Machine-learning estimates, not calculations

{"compound": "Cr2AlC(10-10) (P63/mmc)/WSi2(101) (I4/mmm)", "method": "surrogate r2SCAN+rVV10", "work of separation [J/m2]": 2.17}
{"compound": "ScSb(100) (Fm-3m)/LaRh2(100) (Fd-3m)", "method": "surrogate r2SCAN+rVV10", "work of separation [J/m2]": 2.14}
{"compound": "CrB4(101) (Pnnm)/LuPd(100) (Pm-3m)", "method": "surrogate r2SCAN+rVV10", "work of separation [J/m2]": 3.6}
{"compound": "Pd(111) (Fm-3m)/Li(110) (Im-3m)", "method": "surrogate r2SCAN+rVV10", "work of separation [J/m2]": 3.05}
{"compound": "NbO(100) (Pm-3m)/RuAl(110) (Pm-3m)", "method": "surrogate r2SCAN+rVV10", "work of separation [J/m2]": 4.53}
{"compound": "YNi2(111) (Fd-3m)/CaBr2(110) (Pnnm)", "method": "surrogate r2SCAN+rVV10", "remark": "this method failed a lab check: work of separation", "work of separation [J/m2]": 0.95}
{"compound": "Cu(111) (Fm-3m)/CuSe2(010) (Pnnm)", "method": "surrogate r2SCAN+rVV10", "work of separation [J/m2]": 1.5}
{"compound": "Pm(0001) (P63/mmc)/HgIn(11-20) (R-3m)", "method": "surrogate r2SCAN+rVV10", "work of separation [J/m2]": 2.28}
{"compound": "TaP(103) (I41md)/Cr3C2(001) (Pnma)", "method": "surrogate r2SCAN+rVV10", "work of separation [J/m2]": 3.73}
{"compound": "Co2Si(101) (Pnma)/Cr(110) (Im-3m)", "method": "surrogate r2SCAN+rVV10", "work of separation [J/m2]": 4.84}
{"compound": "Zr(10-11) (P63/mmc)/Ba2CaWO6(112) (I4/m)", "method": "surrogate r2SCAN+rVV10", "remark": "this method failed a lab check: work of separation", "work of separation [J/m2]": 2.55}
{"compound": "MoB2(10-11) (R-3m)/RuAl(111) (Pm-3m)", "method": "surrogate r2SCAN+rVV10", "work of separation [J/m2]": 5.02}
{"compound": "Li(100) (Im-3m)/TiO(001) (C2/m)", "method": "surrogate r2SCAN+rVV10", "work of separation [J/m2]": 2.18}
{"compound": "GeO2(100) (P42/mnm)/AgGaSe2(110) (I-42d)", "method": "surrogate r2SCAN+rVV10", "work of separation [J/m2]": 0.41}
{"compound": "P21/m TaSe3(001) on Pm-3m ZrIr3(110)", "method": "surrogate r2SCAN+rVV10", "work of separation [J/m2]": 2.43}
{"compound": "β-NaFeO2-type LiGaO2(100) covered by Mg(0001)", "method": "surrogate r2SCAN+rVV10", "remark": "this method failed a lab check: a work of adhesion's change between two substrates", "work of separation [J/m2]": 1.59}
{"compound": "Ti2AlC(0001) (P63/mmc)/BaWO4(101) (I41/a)", "method": "surrogate r2SCAN+rVV10", "remark": "this method failed a lab check: work of separation", "work of separation [J/m2]": 1.47}
{"compound": "Cu3Al(021) (Pmmn)/RuAl(100) (Pm-3m)", "method": "surrogate r2SCAN+rVV10", "work of separation [J/m2]": 4.27}
{"compound": "Cu3Sn(100) (Pmmn)/FeP2(010) (Pnnm)", "method": "surrogate r2SCAN+rVV10", "remark": "this method failed a lab check: work of separation", "work of separation [J/m2]": 2.36}
{"compound": "F-43m CdTe(110) on F-43m BP(111)B", "method": "surrogate r2SCAN+rVV10", "work of separation [J/m2]": 0.76}
{"compound": "Co2MnSi(211) (Fm-3m)/LaCu2(10-11) (P6/mmm)", "method": "surrogate r2SCAN+rVV10", "work of separation [J/m2]": 3.09}
{"compound": "MoSi2(101) (I4/mmm)/Na3OCl(110) (Pm-3m)", "method": "surrogate r2SCAN+rVV10", "remark": "this method failed a lab check: work of separation", "work of separation [J/m2]": 1.35}
{"compound": "VP(10-10) (P63/mmc)/ScAl3(100) (Pm-3m)", "method": "surrogate r2SCAN+rVV10", "work of separation [J/m2]": 2.44}
{"compound": "Co(111) (Fm-3m)/TiO(001) (C2/m)", "method": "surrogate r2SCAN+rVV10", "work of separation [J/m2]": 2.97}